Ge12PtO26 (I4/mmm) was studied in ML-r²SCAN, where its hole effective mass equals 2.45 m_0.
Within ML-r²SCAN, ZnNb<sub>2</sub>Ta<sub>2</sub>MgO<sub>12</sub> (Cmmm, no. 65) is found to have a hole effective mass of 2.10 m_0.
Within ML-r²SCAN, Sr<sub>3</sub>P<sub>4</sub>O<sub>13</sub> (P-1, no. 2) is found to have a hole effective mass of 16.1 m_0.
Within ML-r²SCAN+rVV10, indium gallium antimonide (InGa<sub>2</sub>Sb<sub>3</sub>) (Cc, no. 9) is found to have a hole effective mass of 0.294 m_0.
Within ML-r²SCAN, Fe<sub>3</sub>Si<sub>22</sub>Bi<sub>3</sub>As<sub>8</sub>P<sub>3</sub> (P-1, no. 2) is found to have a hole effective mass of 1.08 m_0.
KLaGeS4 (P21) was studied in ML-r²SCAN+rVV10, where its hole effective mass equals 1.10 m_0.
Within ML-r²SCAN+U, rubidium copper uranium chloride (RbCuUCl<sub>5</sub>) (P2<sub>1</sub>, no. 4) is found to have a hole effective mass of 21.3 m_0.
Within ML-r²SCAN, α-LiZr<sub>2</sub>P<sub>3</sub>O<sub>12</sub> is found to have a hole effective mass of 2.38 m_0.
Within ML-r²SCAN+U, Fe<sub>3</sub>TiV<sub>2</sub>As<sub>6</sub>O<sub>24</sub> (P1, no. 1) is found to have a hole effective mass of 32.0 m_0.
MgSbO2Cl (Cmcm) was studied in ML-r²SCAN+rVV10, averaged at 300 K, where its average hole effective mass equals 1.70 m_0.
Sr2SnAsP (P21/m) was studied in ML-r²SCAN+rVV10, where its hole effective mass equals 0.66 m_0.
Sn<sub>3</sub>K<sub>4</sub>GeO<sub>6</sub> (R3, no. 146) was studied in ML-r²SCAN+U, where its hole effective mass equals 0.62 m_0.
rubidium potassium lithium chloride (RbKLiCl<sub>3</sub>) (Cmcm, no. 63) was studied in ML-r²SCAN+rVV10, where its hole effective mass equals 4.3 m_0.
lithium lutetium chloride (LiLuCl<sub>4</sub>) (P2/c, no. 13) was studied in ML-r²SCAN+rVV10, where its hole effective mass equals 2.43 m_0.
Within ML-r²SCAN+rVV10, Ca<sub>3</sub>GeSe<sub>3</sub>S (R3m, no. 160) is found to have a hole effective mass of 0.47 m_0.
Within ML-r²SCAN+rVV10, without spin-orbit coupling, averaged at 300 K, over all directions, francium gold iodide (Fr<sub>3</sub>AuI<sub>2</sub>) (Amm2, no. 38) is found to have an average hole effective mass of 1.97 m_0.